These calculated values have been blurred a little, so none is exact

Compound  System  Theory  Complex binding energy, Ca_Al(-1) + Zr_Al(0) → Ca_Al–Zr_Al(-1) [eV]
α-Al2O3  Ca_Al-Zr_Al pair  approximate HSE06  0.29